Estimated by a model fitted to DFT

1. HfO2, interstitial Te in charge state 0, polar orthorhombic: ML-estimated HSE06 hopping barrier for long-range diffusion 1.08 eV